crystal; symmetry; functional; estimated band gap including spin-orbit coupling [eV]
Ba2HfSn5O15; #53; ML-DFT-HSE06; 3.4
UCuB4; #139; ML-DFT-r2SCAN; 0.0
NaSbAs2S6; #4; ML-DFT-r2SCAN; 1.9
CsUNiI6; P312; ML-r2SCAN+U+rVV10; 1.2